Estimates for ideal, clean interfaces

| crystal | theory | remark | W_sep [J/m^2] |
|---|---|---|---|
| BiAlO3(11-20) (R3c) on top of Y3TaO7(100) (C2221) | estimated r²SCAN+rVV10 | - | 1.63 |
| lanthanum hexaboride (111) (Pm-3m) on top of LaPd3(111) (Pm-3m) | estimated r²SCAN+rVV10 | - | 2.81 |
| Fm-3m Ir(100) on P6/mmm VB2(10-12) | estimated r²SCAN+rVV10 | - | 5.7 |
| Ta2Ni(101) (I4/mcm) on top of RbTbS2(10-14) (R-3m) | estimated r²SCAN+rVV10 | this method failed a lab check: work of separation | 1.81 |
| yttrium fluorosulfide (0001) (P63/mmc) on top of CaZn2As2(0001) (P-3m1) | estimated r²SCAN+rVV10 | - | 0.78 |
| P21212 Pd7Se4(010) on C2/m NbTe2(10-1) | estimated r²SCAN+rVV10 | - | 0.87 |
| Al(111) on Ca-ended CaSnO3(010) (orthorhombic perovskite structure) | estimated r²SCAN+rVV10 | this method failed a lab check: a work of adhesion's change between two substrates | 1.3 |
| tungsten disilicide (001) (I4/mmm) on top of PaAs2(001) (P4/nmm) | estimated r²SCAN+rVV10 | - | 1.71 |
| I4/mmm CaO2(001) on P3121 GaPO4(10-12) | estimated r²SCAN+rVV10 | - | 0.58 |
| ruthenium dioxide (101) (P42/mnm) on top of titanium diboride (0001) (P6/mmm) | estimated r²SCAN+rVV10 | - | 6.33 |
| Hf3Te2(001) (I4/mmm) on top of zinc metatitanate (0001) (R-3) | estimated r²SCAN+rVV10 | this method failed a lab check: work of separation | 0.49 |
| titanium nitride (100) (Fm-3m) on top of potassium hexachlorostannate (111) (Fm-3m) | estimated r²SCAN+rVV10 | this method failed a lab check: work of separation | 0.65 |
| Fm-3m Au(110) on I4/mmm Bi2O2Te(103) | estimated r²SCAN+rVV10 | this method failed a lab check: work of separation | 1.19 |
| TaNi3(010) (Pmmn) on top of TmNiSb(100) (F-43m) | estimated r²SCAN+rVV10 | this method failed a lab check: work of separation | 3.75 |
| trichromium silicide (110) (Pm-3n) on top of Nb3B2(100) (P4/mbm) | estimated r²SCAN+rVV10 | - | 5.72 |
| P6/mmm LaZn5(10-10) on P4/nmm CaHCl(001) | estimated r²SCAN+rVV10 | this method failed a lab check: work of separation | 0.35 |
| SrMg2Bi2(0001) (P-3m1) on top of MgPSe3(0001) (R-3) | estimated r²SCAN+rVV10 | - | 0.29 |
| TbMg(100) (Pm-3m) on top of Hf5Te4(110) (I4/m) | estimated r²SCAN+rVV10 | - | 1.88 |
| molybdenum diselenide (0001) (P63/mmc) on top of magnesium stannide (111) (Fm-3m) | estimated r²SCAN+rVV10 | - | 0.47 |
| Pnma GeSe(100) on Fm-3m Mg2Si(110) | estimated r²SCAN+rVV10 | - | 0.86 |
| bismuth oxyfluoride (001) (P4/nmm) on top of calcium titanate (010) (Pnma) | estimated r²SCAN+rVV10 | - | 1.53 |
| ZrIr3(100) (Pm-3m) on top of ZrRh3(111) (Pm-3m) | estimated r²SCAN+rVV10 | - | 4.93 |
| Pbcn FeAl3Si2(100) on P4/mbm Mo3B2(100) | estimated r²SCAN+rVV10 | - | 4.18 |
| gallium(III) selenide (010) (Cc) on top of Na3OCl(110) (Pm-3m) | estimated r²SCAN+rVV10 | - | 0.82 |
| Hf5Te4(110) (I4/m) on top of Ru7B3(10-10) (P63mc) | estimated r²SCAN+rVV10 | - | 2.61 |
| Pm(0001) (P63/mmc) on top of titanium monoboride (210) (Pnma) | estimated r²SCAN+rVV10 | - | 2.81 |
| hafnium(10-11) (P63/mmc) on top of nickel(100) (Fm-3m) | estimated r²SCAN+rVV10 | - | 5.07 |
| copper germanium telluride (101) (Imm2) on top of indium monoselenide (0001) (P63/mmc) | estimated r²SCAN+rVV10 | this method failed a lab check: work of separation | 0.33 |
| nickel(111)/fluorite-structured ceria(110) stack | estimated r²SCAN+rVV10 | this method failed a lab check: a work of adhesion's change between two substrates | 1.65 |
| hafnium(0001)/CrB-structured tantalum monoboride (111) stack | estimated r²SCAN+rVV10 | this method has passed no lab check, and failed one on pairs that react | 4.88 |
| NbRh3(110) (Pm-3m) on top of calcium cyanamide (11-20) (R-3m) | estimated r²SCAN+rVV10 | this method failed a lab check: work of separation | 1.28 |
| La(001) on N-ended Ta2N(−12−11) (ε-Fe2N structure) | estimated r²SCAN+rVV10 | this method has passed no lab check, and failed one on pairs that react | 2.64 |